Estimated by a model fitted to DFT

{"compound": "zinc-blende ZnS", "system": "complex of Be occupying one Zn site and a single C interstitial at nearest-neighbour separation", "method": "estimated HSE06", "binding energy (positive if they attract) (Be_Zn(0) + C_i(0) → Be_Zn–C_i(0)) [eV]": 0.91}
{"compound": "Cu2O", "system": "Ca_int [+2], cuprite", "method": "estimated r2SCAN", "diffusion barrier [eV]": 0.35}
{"compound": "GeO2", "space_group": "P42/mnm", "system": "+3 state of Lu interstitial, rutile", "method": "ML-estimated r2SCAN", "migration barrier [eV]": 1.51}
{"compound": "β-SiC", "system": "nearest-neighbor pair of a Fe interstitial and C replacing a Si atom", "method": "ML-predicted HSE06", "remark": "shallow levels aren't counted", "(+1/0) level measured from the valence band maximum [eV]": 2.05}
{"compound": "C", "space_group": "Fd-3m", "system": "mobile interstitial Sb with charge +3, diamond-cubic", "method": "estimated r2SCAN", "migration barrier [eV]": 5.78}
{"compound": "hafnon (HfSiO4)", "system": "Sb_Hf-Co_i pair", "method": "surrogate HSE06", "remark": "shallow levels aren't counted", "E(+4/+3) − E_VBM [eV]": 0.35}
{"compound": "alpha-GaN", "system": "C on Ga's site next to interstitial Li", "method": "estimated HSE06", "binding energy for all-neutral constituents [eV]": 0.95}
{"compound": "baddeleyite-type HfO2", "system": "Re on Hf's site next to Sc on Hf's site", "method": "ML-predicted HSE06", "binding energy associated with Re_Hf(0) + Sc_Hf(-1) → Re_Hf–Sc_Hf(-1) [eV]": 0.05}
{"compound": "monoclinic ZrO2", "system": "F_O-S_O pair", "method": "ML-HSE06", "binding energy (positive if they attract) (Fermi level at the host's own trapped hole's level) [eV]": -0.7}
{"compound": "α-Al2O3", "space_group": "R-3c", "system": "Zn on the Al sublattice directly beside the Ca_Al substitutional defect", "method": "estimated HSE06", "neutral complex dissociation energy [eV]": 0.58}
{"compound": "β-Ga2O3", "space_group": "C2/m", "system": "Ni interstitial beside W replacing a Ga atom", "method": "estimated HSE06", "neutral binding energy [eV]": 0.4}
{"compound": "2H-WS2", "space_group": "P63/mmc", "system": "Cl_S-Fe_W pair", "method": "estimated HSE06", "remark": "shallow levels aren't counted", "+1/-1 thermodynamic level below the CBM [eV]": 1.16}
{"compound": "wurtzite AlN", "space_group": "P63mc", "system": "1NN complex of one C atom in place of a host N atom with In substituting for Al", "method": "ML-estimated HSE06", "binding energy (positive if they attract) (C_N(+5) + In_Al(0) → C_N–In_Al(+5)) [eV]": 0.85}
{"compound": "zinc-blende GaP", "system": "nearest-neighbour pair of Mo substituting for Ga and Te on the P sublattice", "method": "ML-HSE06", "stabilization energy of the pair in Mo_Ga(0) + Te_P(+1) → Mo_Ga–Te_P(+1) [eV]": 0.31}
{"compound": "rutile SnO2", "space_group": "P42/mnm", "system": "Ge on Sn's site next to Sc on Sn's site", "method": "ML-predicted HSE06", "binding energy (positive if they attract) (Ge_Sn(0) + Sc_Sn(+1) → Ge_Sn–Sc_Sn(+1)) [eV]": 0.45}
{"compound": "bulk 2H-WSe2", "system": "Ge on W's site next to interstitial Se", "method": "surrogate HSE06", "binding energy of the pair in charge state 0 [eV]": 0.13}
{"compound": "Co", "space_group": "P63/mmc", "system": "substitutional Br on the Co sublattice diffusing with a Co vacancy, hcp", "method": "estimated r2SCAN", "migration barrier [eV]": 0.89}
{"compound": "HfZrO4", "space_group": "Pc", "system": "Zr vacancy adjacent to a single Ta atom replacing Zr, an ordered alloy", "method": "ML-predicted HSE06", "remark": "shallow levels aren't counted", "transition level above valence band (-4/-5) [eV]": 5.57}
{"compound": "La2O3", "system": "diffusing Si interstitials in charge state -2, hexagonal", "method": "surrogate r2SCAN", "long-range migration barrier [eV]": 1.14}
{"compound": "beta-Si3N4", "space_group": "P6_3/m, no. 176", "system": "Si-on-N antisite defect neighboring interstitial vanadium", "method": "surrogate HSE06", "binding energy (positive if they attract) (between neutral defects) [eV]": 3.08}
{"compound": "TiN", "space_group": "Fm-3m", "system": "tungsten hopping via vacancies, rock-salt, on N's site, paired with a vacancy of N", "method": "ML-estimated r2SCAN", "migration barrier [eV]": 3.98}
{"compound": "BN", "system": "interstitial Cr atoms in charge state +3, hexagonal", "method": "surrogate r2SCAN", "migration energy [eV]": 0.79}
{"compound": "silicon", "system": "nearest-neighbor pair of a sodium atom at an interstitial site and palladium substituting for silicon", "method": "ML-predicted HSE06", "binding energy of the neutral pair [eV]": 0.86}
{"compound": "Ir", "system": "Ga_Ir with a neighbouring V_Ir, fcc", "method": "ML-predicted r2SCAN", "migration enthalpy [eV]": 2.34}
{"compound": "zinc-blende GaSb", "system": "beryllium substituting for gallium beside an arsenic atom occupying an antimony site", "method": "ML-estimated HSE06", "binding energy (positive if they attract) (Fermi level at the valence band's top) [eV]": -0.03}
{"compound": "anatase TiO2", "space_group": "I41/amd", "system": "Ti interstitial paired with Ta on the Ti sublattice at nearest-neighbour distance", "method": "surrogate HSE06", "binding energy (positive if they attract) (between neutral defects) [eV]": -0.19}
{"compound": "wurtzite BeO", "system": "1NN complex of As substituting for Be with S at a site normally held by O", "method": "ML-predicted HSE06", "remark": "shallow levels aren't counted", "position of the -1/-3 level above the VBM [eV]": 8.4}
{"compound": "zinc-blende GaAs", "system": "niobium atom occupying a gallium site beside a Cu_Ga substitution", "method": "estimated HSE06", "remark": "shallow levels aren't counted", "position of the -1/-2 level above the VBM [eV]": 1.28}
{"compound": "crystalline InGaZnO4, with Ga and Zn ordered in rows", "system": "first-neighbour pair formed by interstitial O and an interstitial Cr atom", "method": "ML-estimated HSE06", "binding energy of the complex formed via Cr_i(+1) + O_i(-2) → Cr_i–O_i(-1) [eV]": 1.51}
{"compound": "cubic BAs", "system": "As at a B site next to In substituting for B", "method": "ML-HSE06", "binding energy when E_F lies at mid-gap [eV]": -0.06}
{"compound": "alpha-quartz SiO2", "space_group": "P3221", "system": "interstitial Cr atom in the first coordination shell of S on the O sublattice", "method": "ML-HSE06", "binding energy for S_O(0) + Cr_i(+2) → S_O–Cr_i(+2) [eV]": 0.53}
{"compound": "TaC", "space_group": "Fm-3m", "system": "copper hopping via vacancies, rock-salt, on C's site, paired with a vacancy of C", "method": "ML-predicted r2SCAN", "migration energy [eV]": 4.05}